Machine-learning estimates for known or invented materials (not first-principles results)

When Ibam Na3AgO2(011) on P21/c Ca3WO6(010), fit 2 is calculated with ML-r2SCAN+rVV10 with HSE06 band edges, the valence-band edge of Na$_{3}$AgO$_{2}$ above that of Ca$_{3}$WO$_{6}$ is 2.26 eV.

We ran ML-r2SCAN with hybrid band edges on an a-Al$_{0.6}$P$_{0.4}$O$_{1.9}$/Si gate stack (remark: a learned potential made the glass; this method failed a lab check) and found that its conduction band offset (CBO, Al$_{0.6}$P$_{0.4}$O$_{1.9}$ relative to Si) is 2.72 eV.